Learned estimates of DFT results for real and hypothetical materials

When melt-quenched amorphous GeSbTeSe (atomic ratio Ge:Sb:Te:Se = 24:17:25:34) is calculated with an ML model of a learned potential, the density is 5.10 g/cm^3.
When melt-quenched amorphous GeAsSeS (atomic ratio Ge:As:Se:S = 15:30:34:21) is calculated with an ML model of a learned potential, the density is 3.74 g/cm^3.
When melt-quenched amorphous Si–Ti–O–N (31.5 at.% Si, 2.4 at.% Ti, 62.8 at.% O and 3.3 at.% N) is calculated with an ML model of a learned potential, the density is 2.25 g/cm^3.
We ran an ML model of a learned potential on melt-quenched amorphous SiAsTeSe (atomic ratio Si:As:Te:Se = 11:22:30:37) and found that its density is 4.39 g/cm^3.
We ran an ML model of a learned potential on melt-quenched amorphous Al19.5Mg15Si7.1O58.4 and found that its density is 2.77 g/cm^3.
When melt-quenched amorphous GeAsTe (atomic ratio Ge:As:Te = 19:22:59) is calculated with an ML model of a learned potential, the density is 5.22 g/cm^3.
We ran an ML model of a learned potential on amorphous Si41Mg35Sc24 oxynitride with 11% N and found that its density is 2.97 g/cm^3.
When melt-quenched amorphous Si–Mg–Y–O–N (22.1 at.% Si, 13.6 at.% Mg, 6.8 at.% Y, 36.8 at.% O and 20.7 at.% N) is calculated with an ML model of a learned potential, the density is 3.29 g/cm^3.